scandium aluminum antimonide Sc6AlSb2 [No. 189] by ML-r2SCAN -> free-carrier plasma frequency 1.85 eV
intermetallic HfTa2In3Cu9 [No. 63] by ML-r2SCAN -> ħω_p (r²SCAN) 2.82 eV
intermetallic Zr2Pd3Co2 [No. 13] by ML-r2SCAN -> free-carrier plasma frequency 2.61 eV
intermetallic SrAu4Ir2 [No. 65] by ML-r2SCAN -> free-carrier plasma frequency 4.20 eV
MnCuSiAg2P6 [No. 166] by ML-r2SCAN -> free-carrier plasma frequency 2.86 eV
intermetallic OsCo2Au [No. 123] by ML-r2SCAN -> free-carrier plasma frequency 4.73 eV
Sr2CuO4 [I4/mmm] by ML-r2SCAN -> free-carrier plasma frequency 3.23 eV
PrZrSiRu3C2 [No. 189] by ML-r²SCAN, from the Fermi surface -> average Drude plasma frequency 3.22 eV
palladium titanium arsenide Pd6Ti2As [No. 189] by ML-r2SCAN -> free-carrier plasma frequency 2.63 eV
barium silver bismuth phosphide BaAgBi3P15 [No. 164] by ML-r²SCAN+rVV10 -> free-carrier plasma frequency 1.85 eV
strontium zinc platinum silicide Sr2ZnPt4Si3 [No. 123] by ML-r2SCAN -> free-carrier plasma frequency 4.82 eV
lanthanum scandium iron sulfide La15Sc3FeS19 [No. 11] by ML-r²SCAN+rVV10 -> free-carrier plasma frequency 2.05 eV